# Predictions of a model fitted to DFT (not first-principles results)

With ML-r2SCAN, we obtain for the Hf<sub>5</sub>Si<sub>3</sub>/Si (111) metal-semiconductor junction an interfacial energy per unit area (γ<sub>int</sub>) of 1.01 J/m^2.